A fitted model's guesses for materials that may not exist

When monolayer antimonene on Mg(10-10) is calculated with ML-r2SCAN+rVV10 with HSE06 band edges (remark: this method failed a lab check), the electron barrier is 0.65 eV.
We ran ML-r2SCAN+rVV10 with HSE06 band edges on the ZrSiTe–ML ZrNCl interface (remark: this method failed a lab check) and found that its electron barrier is 0.34 eV.